Machine-learning estimates, not calculations

Calculations on NiAl(110) (Pm3̄m)/Co₂AlSi₂(112̄0) (P3̄m1) with ML-estimated r2SCAN+rVV10 yield a work of separation of 3.07 J/m². With ML-estimated r2SCAN+rVV10, we obtain for TaSi₂(101̄0) (P6₄22)/BiPO₄(101̄0) (P3₁21) (remark: this method failed a lab check: work of separation) a work of separation of 1.91 J/m². Calculations on Mg₃Sb₂(101̄1) (P3̄m1)/RbHoSe₂(101̄4) (R3̄m) with ML-estimated r2SCAN+rVV10 yield a work of separation of 0.66 J/m². With ML-estimated r2SCAN+rVV10, we obtain for a Sr(001) coating on LaInO₃(001) (remark: this method failed a lab check: a work of adhesion's change between two substrates) a work of separation of 1.82 J/m². With ML-estimated r2SCAN+rVV10, we obtain for P4132 Ta3Al2C(100) on Pnma BaBr2(100) (remark: this method failed a lab check: work of separation) a work of separation of 0.88 J/m². Calculations on a Mo(110) coating on MgF₂(101) with ML-estimated r2SCAN+rVV10 (remark: this method failed a lab check: a work of adhesion's change between two substrates) yield a work of separation of 0.85 J/m². With ML-estimated r2SCAN+rVV10, we obtain for a Ce(001) coating on HfSi(111) (remark: this method has passed no lab check, and failed one on pairs that react) a work of separation of 2.68 J/m². With ML-estimated r2SCAN+rVV10, we obtain for IrO₂(100) (P4₂/mnm)/Co₂MnGa(110) (Fm3̄m) a work of separation of 3.65 J/m². With ML-estimated r2SCAN+rVV10, we obtain for NaLuS₂(101̄4) (R3̄m)/ZnSe(100) (F4̄3m) a work of separation of 0.82 J/m². With ML-estimated r2SCAN+rVV10, we obtain for TmTl(100) (Pm3̄m)/GaSb(100) (F4̄3m) (remark: this method failed a lab check: work of separation) a work of separation of 2.31 J/m². Calculations on SrZnO₂(001) (Pnma)/Bi₂O₂Te(101) (I4/mmm) with ML-estimated r2SCAN+rVV10 yield a work of separation of 0.7 J/m². Calculations on Pnma ZrGe(001) on I4/mmm La2O2Te(101) with ML-estimated r2SCAN+rVV10 (remark: this method failed a lab check: work of separation) yield a work of separation of 1 J/m².